Learned estimates of DFT results for known or invented materials.

When Be7Si2O11 (No. 70) is calculated with ML-r²SCAN, the average electron effective mass is 0.54 m_e. We ran ML-r2SCAN+rVV10 on amorphous Ba64P21Mg15 oxide (remark: a learned potential made the glass) and found that its ΔE_form is -3.01 eV per atom. When Ca3Mg4Ga8Pt8 (No. 160) is calculated with ML-r²SCAN, the predicted bandgap is 0.00 eV. When Hf2Cu on c-BN(110) is calculated with ML-r2SCAN with HSE06 band edges (remark: this method failed a lab check), the electron barrier height is 3.25 eV. When S on the N site in ScN2 (No. 14) (in the growth that favours it most) is calculated with ML-r2SCAN+rVV10 with HSE06 band edges (remark: further charges may be stable), the formation energy with the Fermi level at midgap is 2.87 eV. When La10Mn6Fe4Si10B5 (No. 107) is calculated with ML-r²SCAN, the ħω_p is 1.28 eV. We ran ML-r2SCAN+rVV10 with HSE06 band edges on Pbam PbZrO3(001) contacted by I4/mcm W5Si3(101) (remark: this method failed a lab check) and found that its electron barrier height is 0.80 eV. We ran ML-r²SCAN on La2Ni4Sn3Ge (P-4m2) and found that its ħω_p is 4.21 eV. When Ca4DyO5 (No. 194) is calculated with ML-r2SCAN+U (remark: without LO-TO splitting), the highest phonon wavenumber at q = 0 (without LO–TO splitting) is 537 cm^-1. When Fm-3m Al(110) on a R-3m BaGeF6(10-10) substrate is calculated with ML-r2SCAN+rVV10 (remark: this method failed a lab check), the ideal work of separation is 0.30 J/m2. When MgGaOSe (No. 14) is calculated with ML-DD-r2SCANH with spin-orbit coupling, the predicted bandgap is 2.88 eV. When Al3GaFe12C4 (No. 129) is calculated with ML-r²SCAN, the room-temperature resistivity is 78 μΩ cm.